Estimates for ideal, clean interfaces

crystal; theory; remark; work of separation [J/m²]
nickel monoboride (010) [Cmcm]/copper indium oxide (01-12) [R-3m] stack; ML-r²SCAN+rVV10; this method failed a lab check: work of separation; 1.4
neodymium monotelluride (100) [Fm-3m]/LaAsTe(101) [Pnma] stack; ML-r²SCAN+rVV10; this method failed a lab check: work of separation; 0.7
copper(111) [Fm-3m]/niobium(111) [Im-3m] stack; ML-r²SCAN+rVV10; -; 3.3
Pm-3m NdCd(100) on Im-3m Cr(110); ML-r²SCAN+rVV10; -; 2.7
P-3m1 NiTe2(0001) on Pm-3m TbMg(100); ML-r²SCAN+rVV10; -; 2.7
Pm-3m SrTiO3(100) on R-3m B6O(0001); ML-r²SCAN+rVV10; -; 2.2
Fd-3m La2Sn2O7(100) on Pna21 CdP2(100); ML-r²SCAN+rVV10; -; 1.8
gold(110) [Fm-3m]/sodium bromide (100) [Fm-3m] stack; ML-r²SCAN+rVV10; this method failed a lab check: work of separation; 0.5
thorium monotelluride (110) [Pm-3m]/technetium(10-11) [P63/mmc] stack; ML-r²SCAN+rVV10; -; 3.2
silver gallium sulfide (101) [I-42d]/calcium selenide (100) [Fm-3m] stack; ML-r²SCAN+rVV10; -; 0.5
InGaAs2(001) [P-4m2] [zincblende (100)]/copper(I) bromide (110) [F-43m] stack; ML-r²SCAN+rVV10; -; 0.5
nickel phosphorus trisulfide (001) [C2/m]/potassium antimonide (0001) [P63/mmc] stack; ML-r²SCAN+rVV10; -; 0.6
P4/mbm Nb3B2(100) on Fm-3m Au(100); ML-r²SCAN+rVV10; -; 3.6
potassium(110) [Im-3m]/NbRh3(100) [Pm-3m] stack; ML-r²SCAN+rVV10; -; 1.2
tantalum nitride (100) [Fm-3m]/silver chloride (100) [Fm-3m] stack; ML-r²SCAN+rVV10; this method failed a lab check: work of separation; 1.2
pentatitanium trisilicide (10-11) [P63/mcm]/Pd3B(001) [Pnma] stack; ML-r²SCAN+rVV10; -; 3.8